Properties predicted by machine learning for materials that may not exist (not first-principles results).

Pt₃Mg (P6₃/mmc, hexagonal) by ML-DFT (r2SCAN) -> highest plasma frequency 5.24 eV
Ti2WNi (P4/mmm) by ML-DFT (r2SCAN) -> highest plasma frequency 5.18 eV
Pd₃MoV₄ (Pmmm, orthorhombic) by ML-DFT (r2SCAN) -> highest plasma frequency 3.43 eV
Ga₂InAuLa (Imm2, orthorhombic) by ML-DFT (r2SCAN) -> highest plasma frequency 4.42 eV